Please note that all values here are machine-learned estimates of the indicated method's results, not actual calculations or measurements. Some random noise has been added.

If surrogate hybrid DFT (HSE06) is used for a defect pair of Hf replacing Zn and Ag in an interstitial position in TeZn (F-43m), the resulting E_bind (positive if bound) for neutral defects is about 0.67 eV.
Surrogate DFT (r2SCAN) predicts the impurity-modified work of separation for a film of Pt (001) on ZrSiO4 (100) (zircon type) with 8.2 atoms of O per square nanometre at the interface (remark: not checked against measurements) to be 0.7 J/m^2.
For ZrO2-terminated BaZrO3 (001) (cubic perovskite type) covered first with Si impurities at 6.6e14 cm⁻² and then with Os (0001) (remark: this method failed a lab check: a work of adhesion's change between two substrates), the relaxed film-substrate work of separation expected from surrogate r²SCAN+rVV10 is about 1.3 J/m^2.
For the Ag (111)/TiO2 (110) (rutile structure) junction incorporating 0.56 ML of F (remark: this method failed a lab check: a work of adhesion's change between two substrates), surrogate r²SCAN+rVV10 gives the film-substrate work of separation (including relaxation, with the impurity remaining on the surface where it is more stable) as about 1.4 J/m^2.
With exchange and correlation described by surrogate DFT (r2SCAN), the segregation energy (best interface site versus semiconductor bulk, negative values favour pile-up) for an extra Cl atom between lattice sites at the interface between TiAl and Si (111) (remark: an idealized interface) is -2.9 eV.
If you need the pairing energy (energy cost of separating the pair) for neutral defects for a magnesium atom occupying a titanium lattice site complexed with the scandium interstitial in anatase TiO2 (I4_1/amd, no. 141), surrogate hybrid DFT (HSE06) gives about 4.88 eV.
The surrogate hybrid DFT (HSE06) data give the total complex binding energy (summed formation energies of the neutral constituents minus that of the neutral cluster) for a single GaZnV defect in Ge as 1.8 eV.
For the binding energy Eb (positive if bound) for neutral pair from neutral constituents for a nearest-neighbor Cd_La–Pt_La pair in rhombohedral perovskite LaAlO3, the surrogate hybrid DFT (HSE06) value is 0.1 eV.
Note that the surrogate hybrid DFT (HSE06) binding energy for neutral pair from neutral constituents (isolated defects minus complex) for the complex formed by a carbon atom occupying a sulfur lattice site and interstitial ruthenium in molybdenite (MoS₂) (P6₃/mmc) is 2.1 eV.
The value we adopt for the surrogate hybrid DFT (HSE06) E_b for neutral defects (energy released on pairing) of a complex of titanium replacing boron and an interstitial lithium atom in cubic BAs is 1.78 eV.
With exchange and correlation described by surrogate hybrid DFT (HSE06), the binding energy (positive if they attract) (between neutral defects) for a complex of a B substitutional on Zn and a Sb substitutional on Zn in zinc blende ZnS (No. 216) is 1.1 eV.
Modelling the complex formed by an interstitial nitrogen atom and nitrogen substituting for oxygen in m-HfO2 with surrogate hybrid DFT (HSE06), one finds that the binding energy (neutral defects, energy cost of separating the pair) is about 2.5 eV.
We consider a complex of a Bi atom occupying an O lattice site and a W atom occupying a Sr lattice site in tetragonal STO (I4/mcm), for which the surrogate hybrid DFT (HSE06) complex binding energy (neutral pair from neutral constituents, isolated defects minus complex) is 4.91 eV.
When H substituting for O complexed with Na in an interstitial position in hafnon (hafnium silicate) is treated with surrogate hybrid DFT (HSE06), the pair binding energy (> 0 is attractive) for neutral pair from neutral constituents is 2.95 eV.
Turning to a F–Ta defect pair (F_O–Ta_Al) in θ-alumina (C2/m, #12), the surrogate hybrid DFT (HSE06) E_b (neutral pair from neutral constituents, isolated defects minus complex) amounts to -1.0 eV.
